Surrogate-model predictions

ML-predicted r2SCAN+rVV10 predicts that chalcopyrite AgGaTe₂(110)/orthorhombic PbCl₂(101) has a work of separation (WoS) of 0.4 J/m2.

ML-predicted r2SCAN+rVV10 gives cubic NdSe(100)/fcc Pd(111) a work of separation (WoS) of 2.9 J/m2.

ML-predicted r2SCAN+rVV10 gives tetragonal Sn(100)/hexagonal K₃Sb(101̄1) (remark: this method failed a lab check: work of separation) a work of separation (WoS) of 0.6 J/m2.

ML-predicted r2SCAN+rVV10 gives a Pb(111)/MgSiN₂(100) (β-NaFeO2 type) stack (remark: this method failed its lab check) an interfacial cleavage energy of 1 J/m2.

ML-predicted r2SCAN+rVV10 predicts that cubic Nb₃Sn(100)/cubic ZrIr₃(100) has a work of separation (WoS) of 5.3 J/m2.

ML-predicted r2SCAN+rVV10 predicts that P42/mnm V8N(100) on Im-3m Ta(100) has a work of separation (WoS) of 4.6 J/m2.

ML-predicted r2SCAN+rVV10 predicts that tetragonal ZnGeAs₂(100)/cubic Si(100) has a work of separation (WoS) of 1.6 J/m2.

ML-predicted r2SCAN+rVV10 predicts that tetragonal Ti₅Si₄(101)/bcc Li(100) has a work of separation (WoS) of 2 J/m2.

ML-predicted r2SCAN+rVV10 predicts that cubic NbN(100)/orthorhombic Ti₆Ge₅(010) has a work of separation (WoS) of 2.3 J/m2.

ML-predicted r2SCAN+rVV10 gives a La(001)/C-terminated Ti₃AlC(111) (antiperovskite type) stack (remark: this method has passed no lab check, and failed one on pairs that react) an interfacial cleavage energy of 3 J/m2.

ML-predicted r2SCAN+rVV10 gives orthorhombic PdP₂O₆(210)/tetragonal PbTiO₃(100) a work of separation (WoS) of 1 J/m2.

ML-predicted r2SCAN+rVV10 gives Cd(0001) on Ti-ended Ti2SC(0001) (211 MAX structure) (remark: this method has passed no lab check, and failed one on pairs that react) an interfacial cleavage energy of 2.9 J/m2.

ML-predicted r2SCAN+rVV10 predicts that D8m V₅Si₃(110)/tetragonal SnO₂(100) (remark: this method failed a lab check: work of separation) has a work of separation (WoS) of 4.1 J/m2.

ML-predicted r2SCAN+rVV10 gives wurtzite-stannite Cu₂MgSiSe₄(010)/cubic BaF₂(111) a work of separation (WoS) of 0.3 J/m2.

ML-predicted r2SCAN+rVV10 predicts that cubic Ni₃Ge(110)/tetragonal Hf₃Si₂(110) has a work of separation (WoS) of 5.5 J/m2.

ML-predicted r2SCAN+rVV10 predicts that orthorhombic Ir₂Si(001)/α-MoGe₂(001) has a work of separation (WoS) of 3.6 J/m2.

ML-predicted r2SCAN+rVV10 gives cubic LaTe(100)/D022 NbGa₃(112) a work of separation (WoS) of 1.5 J/m2.

ML-predicted r2SCAN+rVV10 predicts that Re(0001) on HfO2(001) (baddeleyite structure) (remark: this method failed a lab check: a work of adhesion's change between two substrates) has an interfacial cleavage energy of 1.6 J/m2.

ML-predicted r2SCAN+rVV10 predicts that trigonal HfTe₂(0001)/orthorhombic GeSe(100) (remark: this method failed a lab check: work of separation) has a work of separation (WoS) of 0.3 J/m2.

ML-predicted r2SCAN+rVV10 gives hexagonal MgB₂(101̄1)/cubic Laves phase NdPt₂(110) a work of separation (WoS) of 2.9 J/m2.

ML-predicted r2SCAN+rVV10 gives fcc Au(111)/orthorhombic W₂C(010) a work of separation (WoS) of 3.3 J/m2.

ML-predicted r2SCAN+rVV10 gives α-Al(111)/orthorhombic Ca₃SiO(110) (remark: this method failed a lab check: work of separation) a work of separation (WoS) of 1.2 J/m2.

ML-predicted r2SCAN+rVV10 gives fcc Cu(110)/tetragonal Ba₂Nb₅O₉(001) a work of separation (WoS) of 1.5 J/m2.

ML-predicted r2SCAN+rVV10 gives rhombohedral SmSI(0001)/cubic ZrO₂(111) a work of separation (WoS) of 0.2 J/m2.